Estimates for ideal, clean interfaces

compound & functional & remark & work of separation [J/m²] \\
\hline
Fd-3m YIr2(111) on Fm-3m Na2O(111) & ML-predicted r2SCAN+rVV10 & this method failed a lab check: work of separation & 1.21 \\
I4/mmm Gd2BiO2(101) on Immm Rb2PtS2(001) & ML-predicted r2SCAN+rVV10 & this method failed a lab check: work of separation & 0.54 \\
film of NbPd3(001) on SrHfO3(101) & ML-predicted r2SCAN+rVV10 & this method failed a lab check: work of separation & 2.51 \\
film of LuRh2(100) on MgAg(100) & ML-predicted r2SCAN+rVV10 & - & 2.88 \\
film of LiCl(100) on NdOCl(001) & ML-predicted r2SCAN+rVV10 & - & 0.21 \\
film of YSi(010) on BaAg5(0001) & ML-predicted r2SCAN+rVV10 & - & 1.68 \\
Pnma Nb2C(100) on Fm-3m TaN(100) & ML-predicted r2SCAN+rVV10 & - & 3.6 \\
film of Bi2S3(100) on Rb2Se(110) & ML-predicted r2SCAN+rVV10 & - & 0.45 \\
film of Ta5B6(010) on RuO2(110) & ML-predicted r2SCAN+rVV10 & - & 3.57 \\
film of ScNbO4(010) on MgWO4(010) & ML-predicted r2SCAN+rVV10 & - & 1.76 \\
film of AlB2-type YSi2(10-10) on Ru(10-11) & ML-predicted r2SCAN+rVV10 & - & 4.21 \\
R-3 Pd20Te7(01-12) on Cmcm AgCuS(110) & ML-predicted r2SCAN+rVV10 & this method failed a lab check: work of separation & 1.41 \\
film of Cu3TaTe4(100) on Ge(110) & ML-predicted r2SCAN+rVV10 & - & 0.81 \\
film of TiSi2(001) [Fddd] on Tm(0001) & ML-predicted r2SCAN+rVV10 & - & 3.17 \\
film of TaB(001) on ZnTiO3(0001) & ML-predicted r2SCAN+rVV10 & this method failed a lab check: work of separation & 2.35 \\
Pm-3m SrTl(100) on P63/mmc YSF(10-10) & ML-predicted r2SCAN+rVV10 & this method failed a lab check: work of separation & 0.88 \\
film of LaNi2(100) on NiSb2(010) & ML-predicted r2SCAN+rVV10 & - & 2.77 \\
I4/mmm NbPd3(001) on Pm-3m Fe4N(111) & ML-predicted r2SCAN+rVV10 & - & 4.61 \\
film of HgIn(01-12) on LiPb(11-20) & ML-predicted r2SCAN+rVV10 & - & 0.93 \\
film of Ca3WO6(001) on CaF2(110) & ML-predicted r2SCAN+rVV10 & - & 1.1 \\
film of Al(110) on Te2SO7(110) & ML-predicted r2SCAN+rVV10 & this method failed a lab check: work of separation & 1.78 \\
Pnma PdSi(101) on Pnma LaBO3(100) & ML-predicted r2SCAN+rVV10 & this method failed a lab check: work of separation & 0.93 \\
film of Re(0001) on Sc2Te3(001) & ML-predicted r2SCAN+rVV10 & this method failed a lab check: work of separation & 1.54 \\
film of YH2(111) on Yb(111) & ML-predicted r2SCAN+rVV10 & - & 1.62 \\
film of Sr(10-10) on Fe(100) & ML-predicted r2SCAN+rVV10 & - & 1.76 \\
Fm-3m Cu(110) on Pm-3m BaNbO3(110) & ML-predicted r2SCAN+rVV10 & - & 1.26 \\
film of Hf3Te2(001) on cubic HfO2(111) & ML-predicted r2SCAN+rVV10 & this method failed a lab check: work of separation & 0.36 \\
film of LaRh2(110) on V3Si(110) & ML-predicted r2SCAN+rVV10 & - & 4.78 \\
film of NbAs(103) on TaAs(001) & ML-predicted r2SCAN+rVV10 & - & 3.64 \\
P-3m1 SrMg2As2(0001) on F-43m GaAs(111)B & ML-predicted r2SCAN+rVV10 & - & 1.15 \\
Ir(001)–NaCl(110) interface & ML-predicted r2SCAN+rVV10 & this method failed a lab check: a work of adhesion's change between two substrates & 0.81 \\
film of TbZn(110) on AlSb(110) & ML-predicted r2SCAN+rVV10 & this method failed a lab check: work of separation & 1.67 \\